# Approximate values from a learned model for materials that may not exist (not calculations)

Calculations on amorphous Si–Ti–Y–O–N (17.5 at.% Si, 16.8 at.% Ti, 2.2 at.% Y, 47 at.% O and 16.5 at.% N) with ML-r²SCAN (remark: a learned potential made the glass) yield a formation energy of -2.46 eV/atom. With ML-r2SCAN+rVV10, we obtain for SnPbS2 (P2_1/c) (temperature: 300) a mean lattice thermal conductivity with one isotope of each element at 300 K by the Boltzmann equation in r2SCAN of 1.26 W/(m K). With ML-r²SCAN, we obtain for InAlAs2 (110) contacted by Os an interface energy of 1.79 J/m². Calculations on amorphous Ge–Zn–O–N (35.2 at.% Ge, 3.1 at.% Zn, 38.3 at.% O and 23.5 at.% N) with ML-r²SCAN (remark: a learned potential made the glass) yield a static dielectric constant of 9.3. Calculations on a-Be0.5Ta0.5O1.5N0.17 on top of 4H-SiC with ML-r2SCAN with hybrid band edges (remark: a learned potential made the glass; this method failed a lab check) yield an electron barrier of 0.27 eV. Calculations on F_O in BaSb2O6 (P-31m) (in the growth that favours it most) with ML-r2SCAN with HSE06 band edges (remark: further charges may be stable) yield a formation energy with Fermi level in mid gap of 0.03 eV. With ML-r²SCAN, we obtain for a neutral Na vacancy in Na2PbS2 (P-3m1) (Na-rich) a defect formation energy of 2.61 eV. Calculations on Tb_Cd in CdS (F-43m) (in the growth that favours it most) with ML-r2SCAN+rVV10 with HSE06 band edges (remark: further charges may be stable) yield a formation energy with Fermi level in mid gap of 0.31 eV. With ML-r²SCAN, we obtain for Si (111) contacted by PdTe an interface energy of 0.09 J/m². With ML-r²SCAN, we obtain for LuAl(BO3)2 (R-3) (remark: without LO-TO splitting) a top optical phonon of 1258 cm⁻¹. Calculations on V5B12 (R-3m) with ML-r²SCAN yield a mean linear thermal expansion at 300 K of 5.3 ppm/K. With ML-r²SCAN, we obtain for NbWNi6 (Pmm2) a plasma frequency of 3.36 eV.